Estimates, from a fitted model

ML-estimated Debye temperature [K]
Mo4Sb2Te8 | 179
OPt2Bi2 | 153
Ca0.24Yb0.76Cu1.86P2 | 310
GdSb12Os4 | 263
P-62m ScPPt | 325
CoRhSiRu | 390
TlSb2 | 133
CrPdSm | 203